Machine-learning estimates for real and hypothetical materials (not calculations).

crystal  symmetry  theory  ρλ product along the least favorable axis [×10⁻¹⁶ Ω m²]
Cr4Zn24Ti  R3, rhombohedral  ML-r2SCAN meta-GGA  32.9
TiSc14Al  Amm2, orthorhombic  ML-r2SCAN meta-GGA  63
Ti8V5InPt3W4  Pmn21  ML-r2SCAN meta-GGA  37.4
Hf2Ga7Fe5CuRh  P4/mmm  ML-r2SCAN meta-GGA  44.9
AlAg3Sr2  Fmmm, orthorhombic  ML-r2SCAN meta-GGA  23.2
Bi4ScY2Ca  P2/m, monoclinic  ML-r2SCAN+rVV10  43.5
SbRhP  Cmcm, orthorhombic  ML-r2SCAN+rVV10  47.5
Sc4ZrY2La2  Cmc21, orthorhombic  ML-r2SCAN meta-GGA  35.3